Values estimated by a neural network for materials that may not exist (not calculations).

| Crystal | Space group | Case | Functional | Formation energy [eV] |
|---|---|---|---|---|
| hexagonal Ga2 Ge7 | P-6m2 | neutral germanium vacancy defect, in the germanium-rich limit | ML-DFT (r2SCAN) | 1.9 |
| hexagonal Al9 Ba1 Ni2 | P6/mmm | neutral aluminum vacancy defect, in the aluminum-rich limit | ML-DFT (r2SCAN) | 0.9 |
| tetragonal N5 Sc5 Si1 | P4/mmm | neutral nitrogen vacancy defect, in the nitrogen-rich limit | ML-DFT (r2SCAN) | 3.4 |
| cubic Fe5 O12 Sc3 | Ia-3d | neutral iron vacancy defect, in the iron-rich limit | ML-DFT (r2SCAN) | 6.1 |
| rhombohedral O5 Rb1 Sc3 | R32 | neutral oxygen vacancy defect, in the oxygen-rich limit | ML-DFT (r2SCAN) | 6.7 |
| hexagonal Nb2 Pd1 Sn1 | P63/mmc | neutral niobium vacancy defect, in the niobium-rich limit | ML-DFT (r2SCAN) | 1.4 |
| hexagonal Ba1 Ga1 In1 | P-62m | neutral barium vacancy defect, in the barium-rich limit | ML-DFT (r2SCAN) | 2.3 |
| monoclinic C17H15BaNO6 | C2/c | neutral carbon vacancy defect, in the carbon-rich limit | ML-r2SCAN+rVV10 | 0.4 |
| trigonal As2 Be2 Ca4 Se3 | P-3m1 | neutral selenium vacancy defect, in the selenium-rich limit | ML-r2SCAN+rVV10 | 5.3 |
| hexagonal zirconium (Zr) | P63/mmc | neutral vacancy, in the zirconium-rich limit | ML-DFT (r2SCAN) | 2.3 |
| rhombohedral In1 S6 Sb3 | R-3m | neutral antimony vacancy defect, in the antimony-rich limit | ML-r2SCAN+rVV10 | 2.0 |
| Sr3AlSb3 | Cmce | neutral Sb vacancy, Sb-rich | ML-r2SCAN+rVV10 | 3.1 |